crystal, symmetry, case, functional, remark, result
niobium nitride/SiGe(001), -, -, ML-DFT (r2SCAN), -, γ_int 0.62 J/m^2
Al1 Co6 In5, #65, (010)-oriented surface, an ML model of the study of adsorption in HSE06 (starting from r²SCAN's structures), -, H adsorption energy (HSE06) -0.61 eV
Ba2 Cr2 Nb1 O12 Sr2 V1, #4, -, ML-DFT (r2SCAN), -, "average lattice thermal conductivity κL at 300 K without isotope scattering (Boltzmann transport equation, r2SCAN) 4.1 W m⁻¹ K⁻¹"
K2ZrSnTe4, P2/m, -, ML-r²SCAN+rVV10, -, ΔEf -0.98 eV atom⁻¹
film of copper(111) on hafnium carbide (110), -, -, ML-r²SCAN+rVV10, this method failed a lab check, work of interfacial separation per unit area 3.67 J/m^2
Zn(0001) on TiO2(001) (brookite structure), -, -, ML-r²SCAN+rVV10 with HSE06 band edges, -, φBn 0.42 eV
Mn2Cr5NpO12, P-1, (10-3) surface, ML-r²SCAN+U, -, valence band maximum below the vacuum level 4.91 eV
Ca2 P1 Sb1 Sr1, #99, for T = 300 K, ML-r²SCAN+rVV10, -, kL (no isotope scattering) 2.41 W m⁻¹ K⁻¹